LaMn3AsSe3S4 (space group P2_1/m), (101) facet by ML-RPBE -> RPBE Ead(CO) -0.32 eV